The numbers that follow are not calculations or measurements: all are machine-learned estimates of what the specified method would give. Some random noise has been added.

In the case of one Cu atom in an interstitial position trapped by the vacancy-centred C3V cluster in silicon, the neutral-interstitial binding energy from surrogate HSE06 is 2.9 eV.
With exchange and correlation described by surrogate HSE06, the interstitial-to-cluster binding energy for the defect in silicon made by adding Ag at an interstitial site to a vacancy decorated with one Al on adjacent substitutional sites (remark: all defects neutral) is about 3.63 eV.
Within the surrogate HSE06 approximation, the neutral-pair binding energy for the nearest-neighbour configuration of the Pt_Ge substitutional defect and the Cu_Si substitutional defect in SiGe (F-43m) takes the value 0.6 eV.
With surrogate HSE06, the defect binding energy (pair and separate parts all uncharged, positive means bound) for substitutional F on the Si site directly beside a single In atom replacing Si in silicon is 2.1 eV.
At the surrogate HSE06 level, the pair binding energy (energy of the isolated neutral defects minus that of the neutral pair) for an extra Zn atom between lattice sites paired with interstitial Cr at nearest-neighbour distance in germanium is 1.04 eV.
The surrogate HSE06 functional places the binding energy (cost of moving the two defects far apart, all species neutral) for an extra Li atom between lattice sites paired with Co substituting for Si at nearest-neighbour distance in SiGe at 1.39 eV.
The binding energy (neutral pair relative to its separate neutral parts, positive if bound) for a substitutional Be atom next to Ba occupying one Ge site in germanium, according to surrogate HSE06, is 1.5 eV.
